Estimated by a model fitted to DFT

3C-SiC, K in place of one C atom beside a Ga_Si substitution by estimated HSE06 => binding energy (positive if they attract) (Fermi level at mid-gap) 1.35 eV
wurtzite BeO, Nb-on-Be substitution as a nearest neighbour of Cr at an interstitial site by ML-estimated HSE06 => energy released by the reaction Nb_Be(0) + Cr_i(0) → Nb_Be–Cr_i(0) 2.15 eV
bulk 2H-WSe2, Cu on W's site next to Ta on W's site by ML-estimated HSE06 => binding energy of the complex formed via Cu_W(-1) + Ta_W(-1) → Cu_W–Ta_W(-2) -0.22 eV
bixbyite In2O3, Hf on In's site next to Na on In's site by ML-predicted HSE06 => binding energy, neutral complex from neutral partners 2.49 eV
anatase TiO2 (space group I41/amd), Be on Ti's site next to Sc on Ti's site by estimated HSE06 => binding energy in the neutral charge state 0.85 eV
ceria (CeO2) (space group Fm-3m), interstitial Cu immediately neighbouring the Cr_i defect by estimated HSE06 => energy gain upon Cr_i(0) + Cu_i(+1) → Cr_i–Cu_i(+1) 0.67 eV
monoclinic HfO2, Hf atom occupying an O site paired with Nb substituting for Hf by ML-predicted HSE06 => binding energy (positive if they attract) (Hf_O(0) + Nb_Hf(0) → Hf_O–Nb_Hf(0)) 1.48 eV
diamond cubic Si (space group Fd-3m), complex of a P_Si substitution and a Ni_i interstitial by ML-estimated HSE06 => binding energy at E_F = the conduction band's bottom -0.07 eV
alpha-quartz SiO2, nearest-neighbor pair of a Li_i interstitial and a Cr atom at an interstitial site by ML-HSE06 => energy released by the reaction Cr_i(+1) + Li_i(+1) → Cr_i–Li_i(+2) -0.99 eV
wurtzite AlN (space group P63mc), single N vacancy directly beside the Ta-on-Al substitution by estimated HSE06 => binding energy (positive if they attract) (Ta_Al(0) + v_N(0) → Ta_Al–v_N(0)) 3.06 eV
tetragonal SrTiO3, single B atom replacing Sr adjacent to an extra Cu atom between lattice sites by ML-predicted HSE06 => binding energy (positive if they attract) (B_Sr(+1) + Cu_i(+1) → B_Sr–Cu_i(+2)) 0.8 eV
rock-salt MgO, C on O's site next to Ni on Mg's site by ML-HSE06 => complex binding energy, C_O(-2) + Ni_Mg(-1) → C_O–Ni_Mg(-3) 0.14 eV
hexagonal La2O3, C on O's site next to Fe on La's site by ML-predicted HSE06 => charge-conserving binding energy for C_O(+6) + Fe_La(0) → C_O–Fe_La(+6) 1.2 eV
α-Al2O3, complex of interstitial Mn and interstitial F at nearest-neighbour separation by estimated HSE06 => binding energy for E_F pinned at the conduction band's bottom 0.11 eV
beta-Ga2O3 (space group C2/m), sulfur atom occupying an oxygen site paired with a Sr_Ga substitution by ML-estimated HSE06 => fixed-charge binding energy for S_O(+4) + Sr_Ga(-1) → S_O–Sr_Ga(+3) 2.11 eV
zincite (ZnO), Nb_Zn-Ta_Zn pair by estimated HSE06 => complex binding energy, Nb_Zn(+2) + Ta_Zn(+3) → Nb_Zn–Ta_Zn(+5) -2.17 eV